| compound | method | remark | density [g/cm³] |
|---|---|---|---|
| amorphous Mg63Si37 oxynitride with 13% N | an ML model of a learned potential | - | 2.80 |
| a-PTeS (atomic ratio P:Te:S = 47:25:28) | ML-r²SCAN+rVV10 | a learned potential made the glass | 3.53 |